Properties predicted by machine learning for known or invented materials (not first-principles results)

## monoclinic CsLi3Mn6P8H4O32 (P2_1/c, monoclinic)
ML-r²SCAN+U results
estimated energy gap: 4.17 eV

## cubic CdZrSb2 (F-43m, cubic)
ML-r²SCAN+rVV10 results
plasma frequency: 2.68 eV

## Fm-3m Ni(111) on R-3m B6O(10-11)
ML-r²SCAN+rVV10 results
remark: this method failed a lab check
work per unit area to separate the interface into two free surfaces: 3.69 J/m^2

## orthorhombic Ge2FeO3 (Immm, orthorhombic)
ML-r2SCAN results
modulus of rigidity (G): 40.1 GPa

## monolayer GeS on TiSe2
ML-r²SCAN+rVV10 results
ideal work of separation (unrelaxed): 0.32 J/m^2

## monoclinic Li3BH5 (P2_1/c, monoclinic)
ML-r²SCAN+rVV10 results
remark: without LO-TO splitting
highest optical phonon frequency at Γ: 2437 1/cm

## PbSnO3/Pb0.5Ba0.5TiO3, coherently strained to (001)-oriented LaInO3
an ML model of a dielectric-dependent hybrid with spin–orbit coupling results
remark: this method failed a lab check
VBO (PbSnO3 − Ba0.5Pb0.5TiO3): -0.22 eV

## Na2BeF4 (P4/mmm)
ML-HSE06 results
estimated energy gap: 9.20 eV